Compound & Space group & Method & Largest principal plasma frequency [eV] \\
\hline
Nb$_{2}$Pd$_{2}$CuAuIn$_{2}$ & P$\bar{4}$m2, no. 115 & ML-DFT-r2SCAN & 3.8 \\
Ti$_{2}$NbCo$_{9}$Ge$_{6}$ & P6$_{3}$mc, no. 186 & ML-DFT-r2SCAN & 1.4 \\